junction between LaGa₀.₅Sc₀.₅O₃ and Ba₀.₅Sr₀.₅TiO₃ grown on KTa₀.₅Nb₀.₅O₃(001) | an ML model of a dielectric-dependent hybrid+SOC (remark: this method failed a lab check) | electron barrier from LaGa₀.₅Sc₀.₅O₃ into Ba₀.₅Sr₀.₅TiO₃ -3.0 eV
β-BiGaO3/β-Ga2O3 on β-Ga2O3(001) | an ML model of a dielectric-dependent hybrid+SOC (remark: this method failed a lab check) | electron barrier from β-BiGaO₃ into β-Ga₂O₃ 0.4 eV
junction between K₀.₅Ag₀.₅NbO₃ and Sr₀.₅Pb₀.₅HfO₃ grown on SrZrO₃(001) | an ML model of a dielectric-dependent hybrid+SOC (remark: this method failed a lab check) | electron barrier from K₀.₅Ag₀.₅NbO₃ into Sr₀.₅Pb₀.₅HfO₃ 2.0 eV
LaGaO3/CaSnO3 on SrTiO3(001) | an ML model of a dielectric-dependent hybrid+SOC (remark: this method failed a lab check) | electron barrier from LaGaO₃ into CaSnO₃ -1.3 eV
junction between PbTiO₃ and Sr₀.₅Pb₀.₅Zr₀.₅Ge₀.₅O₃ grown on BiAl₀.₇₅Ga₀.₂₅O₃(001) | an ML model of a dielectric-dependent hybrid+SOC (remark: this method failed a lab check) | electron barrier from PbTiO₃ into Sr₀.₅Pb₀.₅Zr₀.₅Ge₀.₅O₃ 1.6 eV
junction between β-Al₀.₂₅In₀.₅Ga₁.₂₅O₃ and β-Al₁.₂₅In₀.₅Ga₀.₂₅O₃ grown on β-Al₀.₅Ga₁.₅O₃(001) | an ML model of a dielectric-dependent hybrid+SOC (remark: this method failed a lab check) | electron barrier from β-Al₀.₂₅In₀.₅Ga₁.₂₅O₃ into β-Al₁.₂₅In₀.₅Ga₀.₂₅O₃ 0.6 eV
junction between SrSn₀.₇₅Ti₀.₂₅O₃ and K₀.₅Na₀.₅TaO₃ grown on AgTaO₃(001) | an ML model of a dielectric-dependent hybrid+SOC (remark: this method failed a lab check) | electron barrier from SrSn₀.₇₅Ti₀.₂₅O₃ into K₀.₅Na₀.₅TaO₃ -1.3 eV
junction between β-Al₀.₇₅In₀.₅Ga₀.₇₅O₃ and β-(Al₀.₁₂₅Ga₀.₈₇₅)₂O₃ grown on β-In₀.₂₅Ga₁.₇₅O₃(010) | an ML model of a dielectric-dependent hybrid+SOC (remark: this method failed a lab check) | electron barrier from β-Al₀.₇₅In₀.₅Ga₀.₇₅O₃ into β-Al₀.₂₅Ga₁.₇₅O₃ 0.2 eV
β-Al0.75In0.5Ga0.75O3/β-Al1.25Ga0.75O3 on β-Ga2O3(001) | an ML model of a dielectric-dependent hybrid+SOC (remark: this method failed a lab check) | electron barrier from β-Al₀.₇₅In₀.₅Ga₀.₇₅O₃ into β-Al₁.₂₅Ga₀.₇₅O₃ 1.0 eV
LaSc0.25In0.75O3/AgTaO3 on SrGeO3(001) | an ML model of a dielectric-dependent hybrid+SOC (remark: this method failed a lab check) | electron barrier from LaSc₀.₂₅In₀.₇₅O₃ into AgTaO₃ -2.0 eV
junction between Sr₀.₅Pb₀.₅TiO₃ and CaSnO₃ grown on LaAlO₃(001) | an ML model of a dielectric-dependent hybrid+SOC (remark: this method failed a lab check) | electron barrier from Sr₀.₅Pb₀.₅TiO₃ into CaSnO₃ 1.0 eV
SrSn0.75Ge0.25O3/K0.5Ag0.5TaO3 on KTaO3(001) | an ML model of a dielectric-dependent hybrid+SOC (remark: this method failed a lab check) | electron barrier from SrSn₀.₇₅Ge₀.₂₅O₃ into K₀.₅Ag₀.₅TaO₃ 0.1 eV
Ba0.5Pb0.5SnO3/AgNbO3 on NaTa0.5Nb0.5O3(001) | an ML model of a dielectric-dependent hybrid+SOC (remark: this method failed a lab check) | electron barrier from Ba₀.₅Pb₀.₅SnO₃ into AgNbO₃ -0.5 eV
junction between Ba₀.₅Pb₀.₅Hf₀.₇₅Ge₀.₂₅O₃ and AgNbO₃ grown on KTa₀.₇₅Nb₀.₂₅O₃(001) | an ML model of a dielectric-dependent hybrid+SOC (remark: this method failed a lab check) | electron barrier from Ba₀.₅Pb₀.₅Hf₀.₇₅Ge₀.₂₅O₃ into AgNbO₃ -1.7 eV
junction between Sr₀.₅Pb₀.₅Zr₀.₇₅Hf₀.₂₅O₃ and Ba₀.₅Sr₀.₅GeO₃ grown on Ba₀.₅Pb₀.₅SnO₃(001) | an ML model of a dielectric-dependent hybrid+SOC (remark: this method failed a lab check) | electron barrier from Sr₀.₅Pb₀.₅Zr₀.₇₅Hf₀.₂₅O₃ into Ba₀.₅Sr₀.₅GeO₃ -3.2 eV
junction between SrSn₀.₂₅Ti₀.₇₅O₃ and KTaO₃ grown on La₀.₅Bi₀.₅In₀.₅Lu₀.₅O₃(001) | an ML model of a dielectric-dependent hybrid+SOC (remark: this method failed a lab check) | electron barrier from SrSn₀.₂₅Ti₀.₇₅O₃ into KTaO₃ -0.1 eV
junction between Ba₀.₅Sr₀.₅HfO₃ and K₀.₅Ag₀.₅TaO₃ grown on BaSnO₃(001) | an ML model of a dielectric-dependent hybrid+SOC (remark: this method failed a lab check) | electron barrier from Ba₀.₅Sr₀.₅HfO₃ into K₀.₅Ag₀.₅TaO₃ -1.9 eV
junction between β-(Al₀.₃₇₅Ga₀.₆₂₅)₂O₃ and β-Al₁.₅In₀.₂₅Ga₀.₂₅O₃ grown on β-Al₀.₂₅Ga₁.₇₅O₃(2̄01) | an ML model of a dielectric-dependent hybrid+SOC (remark: this method failed a lab check) | electron barrier from β-Al₀.₇₅Ga₁.₂₅O₃ into β-Al₁.₅In₀.₂₅Ga₀.₂₅O₃ 0.4 eV
junction between β-(Al₀.₆₂₅Ga₀.₃₇₅)₂O₃ and β-(Al₀.₇₅Ga₀.₂₅)₂O₃ grown on β-Ga₂O₃(001) | an ML model of a dielectric-dependent hybrid+SOC (remark: this method failed a lab check) | electron barrier from β-Al₁.₂₅Ga₀.₇₅O₃ into β-Al₁.₅Ga₀.₅O₃ 0.2 eV
junction between BiLuO₃ and Sr₀.₅Pb₀.₅Sn₀.₅Ti₀.₅O₃ grown on LaInO₃(001) | an ML model of a dielectric-dependent hybrid+SOC (remark: this method failed a lab check) | electron barrier from BiLuO₃ into Sr₀.₅Pb₀.₅Sn₀.₅Ti₀.₅O₃ -0.2 eV
junction between SrHf₀.₅Ti₀.₅O₃ and K₀.₅Na₀.₅TaO₃ grown on Ca₀.₅Pb₀.₅HfO₃(001) | an ML model of a dielectric-dependent hybrid+SOC (remark: this method failed a lab check) | electron barrier from SrHf₀.₅Ti₀.₅O₃ into K₀.₅Na₀.₅TaO₃ -0.8 eV
junction between β-Al₀.₇₅In₀.₅Ga₀.₇₅O₃ and β-AlGaO₃ grown on β-Ga₂O₃(2̄01) | an ML model of a dielectric-dependent hybrid+SOC (remark: this method failed a lab check) | electron barrier from β-Al₀.₇₅In₀.₅Ga₀.₇₅O₃ into β-AlGaO₃ 0.6 eV
La0.5Y0.5Al0.75Sc0.25O3/CaHfO3 on SrTiO3(001) | an ML model of a dielectric-dependent hybrid+SOC (remark: this method failed a lab check) | electron barrier from La₀.₅Y₀.₅Al₀.₇₅Sc₀.₂₅O₃ into CaHfO₃ -0.4 eV
junction between Sr₀.₅Pb₀.₅HfO₃ and BiScO₃ grown on SrSnO₃(001) | an ML model of a dielectric-dependent hybrid+SOC (remark: this method failed a lab check) | electron barrier from Sr₀.₅Pb₀.₅HfO₃ into BiScO₃ -0.8 eV
β-Al1.25In0.25Ga0.5O3/β-Al1.5In0.5O3 on β-Ga2O3(−201) | an ML model of a dielectric-dependent hybrid+SOC (remark: this method failed a lab check) | electron barrier from β-Al₁.₂₅In₀.₂₅Ga₀.₅O₃ into β-Al₁.₅In₀.₅O₃ 0.2 eV
junction between β-Al₀.₂₅In₀.₂₅Ga₁.₅O₃ and β-AlIn₀.₂₅Ga₀.₇₅O₃ grown on β-In₀.₂₅Ga₁.₇₅O₃(010) | an ML model of a dielectric-dependent hybrid+SOC (remark: this method failed a lab check) | electron barrier from β-Al₀.₂₅In₀.₂₅Ga₁.₅O₃ into β-AlIn₀.₂₅Ga₀.₇₅O₃ 0.6 eV
β-AlGaO3/β-Al0.75In0.5Ga0.75O3 on β-Al1.25In0.25Ga0.5O3(001) | an ML model of a dielectric-dependent hybrid+SOC (remark: this method failed a lab check) | electron barrier from β-AlGaO₃ into β-Al₀.₇₅In₀.₅Ga₀.₇₅O₃ -0.9 eV
junction between K₀.₅Na₀.₅Ta₀.₂₅Nb₀.₇₅O₃ and CaGeO₃ grown on Sr₀.₅Pb₀.₅TiO₃(001) | an ML model of a dielectric-dependent hybrid+SOC (remark: this method failed a lab check) | electron barrier from K₀.₅Na₀.₅Ta₀.₂₅Nb₀.₇₅O₃ into CaGeO₃ 0.5 eV
junction between CsNbO₃ and LaScO₃ grown on BaSnO₃(001) | an ML model of a dielectric-dependent hybrid+SOC (remark: this method failed a lab check) | electron barrier from CsNbO₃ into LaScO₃ 3.0 eV
junction between β-(Al₀.₆₂₅Ga₀.₃₇₅)₂O₃ and β-Al₁.₅In₀.₂₅Ga₀.₂₅O₃ grown on β-Al₀.₇₅Ga₁.₂₅O₃(010) | an ML model of a dielectric-dependent hybrid+SOC (remark: this method failed a lab check) | electron barrier from β-Al₁.₂₅Ga₀.₇₅O₃ into β-Al₁.₅In₀.₂₅Ga₀.₂₅O₃ -0.4 eV
junction between β-AlGaO₃ and β-(Al₀.₇₅Ga₀.₂₅)₂O₃ grown on β-Al₀.₅Ga₁.₅O₃(010) | an ML model of a dielectric-dependent hybrid+SOC (remark: this method failed a lab check) | electron barrier from β-AlGaO₃ into β-Al₁.₅Ga₀.₅O₃ 0.4 eV
junction between AgNbO₃ and BaTi₀.₂₅Ge₀.₇₅O₃ grown on Ba₀.₅Pb₀.₅ZrO₃(001) | an ML model of a dielectric-dependent hybrid+SOC (remark: this method failed a lab check) | electron barrier from AgNbO₃ into BaTi₀.₂₅Ge₀.₇₅O₃ -0.1 eV